Estimated by a model fitted to DFT

| formula | symmetry | case | method | result |
|---|---|---|---|---|
| 4H-silicon carbide | - | silicon-site phosphorus neighboring an interstitial sodium atom | ML-HSE06 hybrid DFT | binding energy E<sub>b</sub> (P<sub>Si</sub>[+] + Na<sub>i</sub>[+] + 2 e⁻ → (P<sub>Si</sub>-Na<sub>i</sub>)[0], > 0 is attractive) 0.29 eV |
| wurtzite gallium nitride | - | nitrogen-site phosphorus neighboring gallium-site tin | estimated HSE06 hybrid DFT | binding energy E<sub>b</sub> (neutral defects, > 0 is attractive) -0.06 eV |
| monoclinic hafnium oxide | P2<sub>1</sub>/c | hafnium-site beryllium neighboring a hafnium vacancy | ML-estimated HSE06 hybrid DFT | binding energy E<sub>b</sub> (Be<sub>Hf</sub>[2-] + V<sub>Hf</sub>[2-] → (Be<sub>Hf</sub>-V<sub>Hf</sub>)[4-], > 0 is attractive) 0.6 eV |
| HfZrO4 | Pc | Be on Zr's site next to Ga on Hf's site, an ordered alloy | estimated HSE06 hybrid DFT | binding energy E<sub>b</sub> (neutral defects, > 0 is attractive) 1.17 eV |